However they are worded, all statements below give machine-learned estimates of the named method's results, not calculations or measurements. Some random noise has been added.

Turning to a gallium dopant on a silicon site next to copper in an interstitial position (Ga_{Si}–Cu_{i}) in zinc-blende SiGe (ordered alloy), the ML-estimated HSE06 complex binding energy (neutral defects, energy cost of separating the pair) amounts to 1.07 eV.
With ML-estimated HSE06, the binding energy of the complex (neutral defects, positive if bound) for substitutional nickel neighboring substitutional strontium in diamond-cubic germanium (Fd-3m) is about 1.8 eV.
The pair binding energy for neutral pair from neutral constituents (positive if bound) for a pair made of Al on the Si site and the Cu interstitial (Al_{Si}–Cu_{i}) in zinc-blende Si0.5Ge0.5 (No. 216, compositionally ordered alloy), according to ML-estimated HSE06, is about 1.4 eV.
For the total neutral-cluster binding energy of the In3BV cluster in diamond cubic Si (Fd-3m), ML-estimated HSE06 yields 5.86 eV.
Entry for the B$_{\mathrm{i}}$–Sr$_{\mathrm{Ge}}$ pair in zinc-blende Si$_{0.5}$Ge$_{0.5}$ (alloy in an ordered configuration): ML-estimated HSE06 E$_{b}$ for neutral pair from neutral constituents (positive means attraction) = 3.1 eV.
The ML-estimated HSE06 value of the binding energy of the added interstitial for Si (elemental silicon) containing the Sc interstitial attached to the vacancy-centred Bi4V cluster (remark: all defects neutral) is 1.1 eV.
Q: What is the ML-estimated HSE06 pairing energy (positive if bound) for neutral defects for an arsenic–tantalum defect pair (AsGe–TaGe) in diamond-cubic Ge? A: about 1.1 eV.
The table lists the ML-estimated HSE06 pairing energy (neutral defects, > 0 is attractive) for a pair made of gold substituting for silicon and the platinum interstitial in zinc blende Si0.5Ge0.5 (an ordered alloy) as 0.97 eV.
Within ML-estimated HSE06, the binding energy (positive if they attract) (between neutral defects) for the Zn(Ge)–Bᵢ center in germanium comes to 1.85 eV.
Checked the ML-estimated HSE06 binding energy of the complex (positive if bound) for neutral pair from neutral constituents for a cobalt–nickel defect pair (Co_i–Ni_Si) in silicon and got about 1.9 eV.
In the case of the barium–gallium complex (Ba_Si–Ga_Si) in diamond cubic silicon, the pairing energy (neutral pair from neutral constituents, positive if bound) from ML-estimated HSE06 is about 0.71 eV.
